# Neural-network predictions for known or invented materials

Formula, Symmetry, Functional, ΔEf [eV atom⁻¹]
intermetallic Eu3AuAl4, #59, ML-DFT (r2SCAN), -0.52
Pb2TeS, #26, ML-r2SCAN+rVV10, -0.54